Estimates from a network trained on simulations for known or invented materials:

Within ML-r2SCAN, Pt5Ag3 (space group R-3m) is found to have an average volume per atom of 15.9 A^3/atom.
Within ML-r2SCAN, V5Ir4Si6 (space group Immm) is found to have a bandgap calculated with spin–orbit coupling (SOC) of 0.00 eV.
Pb(001) bonded to S-terminated Ti2SC(0001) (211 MAX structure) was studied in ML-r2SCAN+rVV10, where its interfacial separation equals 2.62 Å.
NiCO3 (space group P2/c) (300 K) was studied in ML-r2SCAN+U, where its frequency at 50% cumulative lattice thermal conductivity equals 98 cm-1.
Within ML-r2SCAN, NaGe2N3 (space group Cmc21) is found to have an amorphous limit of the lattice thermal conductivity of 1.69 W m⁻¹ K⁻¹.
the Ru2Si(010)/AlB2-type YSi2(10-11) interface was studied in ML-r2SCAN+rVV10, where its contact potential difference equals 0.77 eV.
K3Al3Fe3H20 (space group P-1) was studied in ML-r2SCAN shifted to the HSE06 gap, where its ideal solar conversion efficiency of a 0.5 micron thick PV cell without phonon-assisted absorption equals 0.5 %.
Sb2TeO6 (space group Pnnm) (300 K) was studied in ML-r2SCAN, where its lattice thermal diffusivity (D_lat) equals 1.62 mm²/s.
BaGaO2(O2) (space group P-1) was studied in ML-r2SCAN, where its F_vib including zero-point energy at 600 K equals -84 meV per atom.
Within ML-r2SCAN, Fe4Ga5Si (space group C2/m) is found to have an interband imaginary permittivity ε″ at 1.25 eV of 29.7.
Within ML-r2SCAN, Mg6TeS5 (space group P212121) is found to have a F_vib including zero-point energy at 298 K of 0 meV per atom.
Cs3Ca2F9 (space group P-3m1) was studied in ML-r2SCAN, where its m_h* (ab plane) equals 11.4 mₑ.